crystal, symmetry, case, theory, remark, result
InAl3P4 (indium aluminum phosphide), "I-42m, tetragonal", -, ML-DFT (r2SCAN), -, clamped-ion permittivity ε∞ computed with the r2SCAN functional 7.95
"glassy Si-B-O-N (cation ratio Si:B = 92:8, N/(N+O) = 0.34)", -, -, ML-DFT (r2SCAN), a learned potential made the glass, static dielectric constant 5.10
LaZnO2F, P4mm, at 300 K, ML-r2SCAN+rVV10, -, κL (isotopically pure) 5.6 W/(m K)
Nd2Pt2O7 (neodymium platinum oxide), "P-1, triclinic", -, ML-hybrid DFT (HSE06), 4f levels left out, estimated band gap 2.55 eV
"glassy Si–Te–S (12 at.% Si, 49 at.% Te and 39 at.% S)", -, -, ML-DFT (r2SCAN), a learned potential made the glass, static dielectric constant 19.0
(110) intermetallic Ni5Co surface, "P4/mmm, tetragonal", -, ML-DFT (r2SCAN), -, work function 4.71 eV
Ag2F (10-10) on BeSe (100), -, -, ML-r2SCAN+rVV10 with HSE06 band edges, this method failed a lab check, Schottky barrier Φn 2.61 eV
HfS2 monolayer/Ag (111) interface, -, -, ML-r2SCAN+rVV10 with HSE06 band edges, this method failed a lab check, Schottky barrier Φn 0.24 eV